Estimated by a model fitted to DFT

Compound & Functional & Remark & Result \\
\hline
film of ThNi2(0001) on Pt2Si(101) & ML-estimated r²SCAN+rVV10 & - & separation work 4.36 J/m² \\
film of Ti5Si3(10-11) on Ta5B6(010) & ML-estimated r²SCAN+rVV10 & - & separation work 4.92 J/m² \\
film of NbO(100) on Mo2B(211) & ML-estimated r²SCAN+rVV10 & - & separation work 4.46 J/m² \\
film of Pt(100) on Cu2HgSiTe4(103) & ML-estimated r²SCAN+rVV10 & this method failed a lab check: work of separation & separation work 2.79 J/m² \\
Pm-3m YPd3(100) on I41/amd Sn(110) & ML-estimated r²SCAN+rVV10 & - & separation work 3.01 J/m² \\
film of bcc W(110) on LuMg(111) & ML-estimated r²SCAN+rVV10 & - & separation work 3.21 J/m² \\
film of RuSe2(100) on hexagonal MoTe2(0001) & ML-estimated r²SCAN+rVV10 & - & separation work 0.38 J/m² \\
film of Zr3Al3C5(0001) on ScPd3(100) & ML-estimated r²SCAN+rVV10 & - & separation work 3.84 J/m² \\
film of tetragonal MoO2(101) on FePd(101) & ML-estimated r²SCAN+rVV10 & - & separation work 2.01 J/m² \\
film of CaAg(001) on hexagonal Si3N4(10-10) & ML-estimated r²SCAN+rVV10 & this method failed a lab check: work of separation & separation work 2.45 J/m² \\
Ti(0001) on top of Pd2Si(0001) & ML-estimated r²SCAN+rVV10 & this method has passed no lab check, and failed one on pairs that react & ideal work of separation (W_sep) 4.02 J/m² \\
Fm-3m HfN(100) on Fm-3m CaTe(100) & ML-estimated r²SCAN+rVV10 & this method failed a lab check: work of separation & separation work 0.72 J/m² \\
I4/mcm Ni2B(110) on F-43m BeSe(110) & ML-estimated r²SCAN+rVV10 & this method failed a lab check: work of separation & separation work 1.67 J/m² \\
film of Nb4O5(100) on BiFeO3(11-20) & ML-estimated r²SCAN+rVV10 & this method failed a lab check: work of separation & separation work 2.82 J/m² \\
Pm-3m VTc(111) on Pm-3m YMg(110) & ML-estimated r²SCAN+rVV10 & - & separation work 3.3 J/m² \\
film of VB(001) on SrF2(110) & ML-estimated r²SCAN+rVV10 & this method failed a lab check: work of separation & separation work 0.98 J/m² \\
film of LuRh2(110) on ZnTiO3(10-14) & ML-estimated r²SCAN+rVV10 & this method failed a lab check: work of separation & separation work 2.63 J/m² \\
Fm-3m Cu(110) on I-42d SiO2(110) & ML-estimated r²SCAN+rVV10 & this method failed a lab check: work of separation & separation work 1.48 J/m² \\
film of V3S(110) on TlI(010) & ML-estimated r²SCAN+rVV10 & this method failed a lab check: work of separation & separation work 0.75 J/m² \\
film of BaMg2Bi2(0001) on CaS(100) & ML-estimated r²SCAN+rVV10 & - & separation work 0.77 J/m² \\
film of ZrIr3(111) on SnSe(100) [Pnma] & ML-estimated r²SCAN+rVV10 & this method failed a lab check: work of separation & separation work 1.96 J/m² \\
Zn(0001) on top of TiAl-terminated Ti3AlC(001) & ML-estimated r²SCAN+rVV10 & this method has passed no lab check, and failed one on pairs that react & ideal work of separation (W_sep) 2.12 J/m² \\
NiAl(110) on top of La2SiO5(100) & ML-estimated r²SCAN+rVV10 & this method failed a lab check: a work of adhesion's change between two substrates & ideal work of separation (W_sep) 0.96 J/m² \\
P63/mmc Zr3Al3C5(0001) on P63/mmc InGaO3(10-10) & ML-estimated r²SCAN+rVV10 & this method failed a lab check: work of separation & separation work 2.56 J/m² \\